Surrogate-model predictions

GeSe (100)/BaZnOS (011) was studied in ML-estimated r²SCAN+rVV10, where its work of separation equals 0.59 J/m².

LaSn₃ (100)/Pd (111) was studied in ML-estimated r²SCAN+rVV10, where its work of separation equals 3.44 J/m².

Within ML-estimated r²SCAN+rVV10, Ti₂InN (0001)/Li₃Sb (111) (remark: this method failed a lab check: work of separation) is found to have a work of separation of 1.59 J/m².

TiAl (101)/CuAu₃ (110) was studied in ML-estimated r²SCAN+rVV10, where its work of separation equals 3.24 J/m².

Pm-3m YPd3(111) on Pm-3m TmAu(111) was studied in ML-estimated r²SCAN+rVV10, where its work of separation equals 2.8 J/m².

Ag (110)/Zr₂Se (110) was studied in ML-estimated r²SCAN+rVV10, where its work of separation equals 2.22 J/m².

R-3m B6As(0001) on Pmc21 AlGaN2(010) [wurtzite (10-10)] was studied in ML-estimated r²SCAN+rVV10, where its work of separation equals 3.69 J/m².

Within ML-estimated r²SCAN+rVV10, BaSnO₃ (100)/CaH₂ (011) is found to have a work of separation of 1.49 J/m².